# Approximate values from a learned model for possibly hypothetical materials

We ran ML-r2SCAN on Mg72Cr7B21 glass (remark: a learned potential made the glass) and found that its formation energy is 0.11 eV/atom.

We ran ML-r2SCAN+rVV10 on amorphous 73.4ZrO2·20.3Al2O3·6.3Lu2O3 (remark: a learned potential made the glass) and found that its formation energy is -3.55 eV/atom.

When amorphous Ga8Ge15Te77 is calculated with ML-r2SCAN+rVV10 (remark: a learned potential made the glass), the formation energy is 0.00 eV/atom.

We ran ML-r2SCAN+rVV10 on amorphous Ge39As8Sb5Te48 (remark: a learned potential made the glass) and found that its formation energy is 0.07 eV/atom.

When amorphous Nb22Te51Se27 is calculated with ML-r2SCAN+rVV10 (remark: a learned potential made the glass), the formation energy is -0.31 eV/atom.

We ran ML-r2SCAN+rVV10 on amorphous Si25N55B11O9 at 2.405 g/cm³ (remark: a learned potential made the glass) and found that its formation energy is -1.12 eV/atom.

We ran ML-r2SCAN+rVV10 on amorphous Si80Ta20 oxide (remark: a learned potential made the glass) and found that its formation energy is -2.97 eV/atom.

We ran ML-r2SCAN+rVV10 on amorphous Si14Te73S13 (remark: a learned potential made the glass) and found that its formation energy is -0.04 eV/atom.

We ran ML-r2SCAN+rVV10 on amorphous 48MgO·14.3Ga2O3·20.6ZnO·17.1WO3 (remark: a learned potential made the glass) and found that its formation energy is -2.33 eV/atom.

When amorphous 81.8Ga2O3·18.2SnO2 is calculated with ML-r2SCAN+rVV10 (remark: a learned potential made the glass), the formation energy is -1.97 eV/atom.

When amorphous 66.4La2O3·27.6TiO2·6Al2O3 is calculated with ML-r2SCAN+rVV10 (remark: a learned potential made the glass), the formation energy is -3.65 eV/atom.

We ran ML-r2SCAN+rVV10 on amorphous Te29S42Ge29 (remark: a learned potential made the glass) and found that its formation energy is -0.14 eV/atom.